# Neural-network predictions for possibly hypothetical materials (not calculations)

Formula  Symmetry  Method  m_dh* [m₀]
SnGe2F6  C2/c  ML-r²SCAN+U  3.9